Machine-learning estimates, not calculations

With ML-hybrid DFT (HSE06), we obtain for La on Si's site next to a vacancy of C in 4H-SiC in P63mc (remark: shallow levels aren't counted) a transition level above valence band (+2/+1) of 0.15 eV. With estimated hybrid DFT (HSE06), we obtain for a complex of a Cl atom occupying a N lattice site and the Li interstitial (Cl_N–Li_i) in wurtzite GaN a binding energy (positive if they attract) (Cl_N(+2) + Li_i(+1) → Cl_N–Li_i(+3)) of -0.85 eV. Calculations on N on Si's site next to interstitial vanadium (V, which isn't a vacancy) in diamond cubic Si in Fd-3m with estimated hybrid DFT (HSE06) (remark: shallow levels aren't counted) yield a transition level above valence band (+1/0) of 0.54 eV.